# Output of a DFT surrogate for materials that may not exist (not calculations)

When Lu3Al3CoMo3O18 (space group P2/c) is calculated with ML-r²SCAN (remark: without LO-TO splitting), the top zone-centre optical mode is 845 cm⁻¹.
We ran ML-r²SCAN on a CdW gate on a-Al2O3, with 4.5 O/nm² at the interface (remark: a learned potential made the glass; this method failed a lab check) and found that its metal gate effective work function is 4.64 eV.
When Li5Fe7O12 (space group P2/m) is calculated with ML-PBEsol+U, the ε(0) is 26.9.
When Co(0001) on MoO2(−101) is calculated with ML-r2SCAN+rVV10 (remark: this method failed a lab check), the interface separation energy is 1.87 J/m^2.
When Ti2CoSi2Rh3 (space group I4/mmm) is calculated with ML-GGA-PBEsol, the G-modulus is 84 GPa.
When ZnSnNP (space group I212121) is calculated with ML-r²SCAN, the mean κ_lat at room temperature with no phonon–isotope scattering (r2SCAN phonon BTE) is 29.9 W m⁻¹ K⁻¹.
When a CaWCo(1 0 0) slab (space group Imma) is calculated with ML-r²SCAN, the surface formation energy is 1.47 J/m^2.
When ScMn6Sn4 (space group R-3m) is calculated with ML-r²SCAN, the plasma energy is 2.33 eV.
We ran ML-r2SCAN and r2SCAN+rVV10 on K4ZnP2 (space group R-3m) and found that its ε(0) is 7.5.
We ran ML-HSE on AgAuF5 (space group P-1) and found that its estimated band gap is 2.31 eV.
When Ni2AuIn (space group P4/mmm) is calculated with ML-r²SCAN, the E_form is -0.10 eV/atom.
When a single Mg ↔ Ga site swap in MgGa4Se7 (space group Imm2) (charge: 0) is calculated with ML-r²SCAN, the formation energy of a close antisite pair is 0.49 eV.
When Sn8Sc (space group P312) is calculated with ML-r2SCAN+rVV10, the estimated band gap is 0.00 eV.
When Ta3B2 (space group P4/mbm) is calculated with ML-GGA-PBEsol, the bulk resistivity at room temperature is 8.5 μΩ-cm.
We ran ML-HSE on a Ba2MgBi2(3 1 0) slab (space group Ibam) (from the bulk band edges) and found that its ionisation energy is 3.24 eV.
We ran ML-r²SCAN on ZrNi2Ga2 (space group R3m) and found that its G-modulus is 64 GPa.
When a neutral Vac_P center in GaSiP3 (space group P21) (phosphorus-rich environment) is calculated with ML-r²SCAN, the defect formation energy is 2.52 eV.
We ran ML-r²SCAN on a Nb2Co3Ga(0001) slab (space group P63/mmc) and found that its surface formation energy is 2.38 J/m^2.
We ran ML-r²SCAN on TaB12C2 (space group Imma) and found that its bulk modulus K is 268 GPa.
When V2O5 (space group Pnma) is calculated with ML-r²SCAN, the estimated band gap is 2.38 eV.
We ran ML-r²SCAN on PdPt2Ag (space group R-3m) and found that its E_form is -0.04 eV/atom.
We ran ML-r²SCAN on LaVO4 (space group Cmce) and found that its estimated band gap is 3.68 eV.
When melt-quenched amorphous Sb25Te34Se41 is calculated with ML-r2SCAN+D3 (remark: a learned potential made the glass), the estimated band gap (tail states excluded) is 0.95 eV.
We ran ML-DD-RSH-CAM on an Al_Ti center in TiO2 (space group P21/c) (remark: further charges may be stable) and found that its charge-state transition level (0/-1) referenced to the VBM is 1.05 eV.